Estimated by a model fitted to DFT

Crystal  Theory  Remark  Work of separation W_sep [J/m^2]
Fm-3m HfN(100) on Pnma CaSc2O4(001)  estimated r²SCAN+rVV10  this method failed a lab check: work of separation  2.01
rhombohedral Al2O3 (11-23) with a tetragonal TiGa3 (112) overlayer  estimated r²SCAN+rVV10  this method failed a lab check: work of separation  1.33
cubic CdSe (110) with a cubic FeRh (100) overlayer  estimated r²SCAN+rVV10  this method failed a lab check: work of separation  1.75
tetragonal Ba2ZrO4 (001) with a tetragonal CaHI (001) overlayer  estimated r²SCAN+rVV10  -  0.28
α-Pt2Si (101) with a tetragonal TaTe4 (100) overlayer  estimated r²SCAN+rVV10  -  1.14
trigonal HfS2 (0001) with a MoSi2-type OsAl2 (001) overlayer  estimated r²SCAN+rVV10  -  1.19
Im-3m Mo(110) on P-4m2 AlInP2(100) [zincblende (110)]  estimated r²SCAN+rVV10  this method failed a lab check: work of separation  2.89
orthorhombic ScAlO3 (110) with a cubic Yb (111) overlayer  estimated r²SCAN+rVV10  this method failed a lab check: work of separation  1.48
Cmcm Fe3Al2Si4(021) on R-3m MoB2(10-11)  estimated r²SCAN+rVV10  -  4.4
orthorhombic BaZnF4 (010) with a hexagonal CaIn2P2 (10-10) overlayer  estimated r²SCAN+rVV10  -  0.44
cuprite Cu2O (110) with an antiperovskite K3OI (110) overlayer  estimated r²SCAN+rVV10  -  1.29
fcc Ag (100) with a cubic ZrIr3 (111) overlayer  estimated r²SCAN+rVV10  -  2.93